# Surrogate-model predictions (not first-principles results)

LaF₂Si (space group P4/mmm) | ML-HSE06 | predicted Eg 0.00 eV
Sr₃GeCl₂ (space group Immm) | ML-HSE06 | predicted Eg 0.25 eV
S₂SnBr₂ (space group P3̄m1) | ML-HSE06 | predicted Eg 1.67 eV
Mn₂Ge₈Te₅O₅ (space group P4₂/m) | ML-HSE06 | predicted Eg 1.06 eV
CoAuTe₄ (space group C2/m) | ML-HSE06 | predicted Eg 0.00 eV
ZrTiRh₂Sb₂ (space group Pm) | ML-HSE06 | predicted Eg 1.45 eV
Cs₂RbSn₂Br₇ (space group I4/mmm) | ML-HSE06 | predicted Eg 1.35 eV
K₂Be₂ZrS₅ (space group Cmc2₁) | ML-HSE06 | predicted Eg 2.08 eV
selenium trioxide (space group P6) | ML-GW (G0W0@r2SCAN) | predicted Eg 5.76 eV
Y₆SnSb₂ (space group P6̄2m) | ML-HSE06 | predicted Eg 0.00 eV
CsHoZnSe₃ (space group Cmcm) | ML-HSE06+D3 (remark: 4f levels left out) | predicted Eg 3.07 eV
BiNHF (space group Pca2₁) | ML-HSE06+D3 | predicted Eg 2.68 eV